Compound & Symmetry & Case & Theory & Remark & Result \\
\hline
ordered Mg$_{0.4}$Cd$_{0.6}$S & I$\bar{4}$m2, no. 119 & (001)-oriented surface, from the bulk band edges & ML-HSE & - & ionization potential 6.4 eV \\
Cs1 O6 Rb2 & P1, no. 1 & - & ML-HSE06, on the structure from r2SCAN & - & high-frequency dielectric constant 2.4 \\
Cu(111) (Fm$\bar{3}$m)/TaC(100) (Fm$\bar{3}$m) & - & - & ML-r2SCAN+rVV10 & this method failed a lab check & W$_{sep}$ 2.4 J m-2 \\
iodine in hexagonal close-packed cobalt at 500 K & - & - & ML-r²SCAN & - & grain-boundary segregation free energy ΔG$_{seg}$ -1.2 eV \\